Estimated by a model fitted to DFT

According to estimated r²SCAN+rVV10, cubic YMg(110) on tetragonal MgF2(110) (remark: this method failed a lab check: work of separation) has a work of separation of 0.92 J/m².
At the estimated r²SCAN+rVV10 level, tetragonal TaMoN(001) on tetragonal InGaP2(001) [zincblende (100)] (remark: this method failed a lab check: work of separation) shows a work of separation of 0.95 J/m².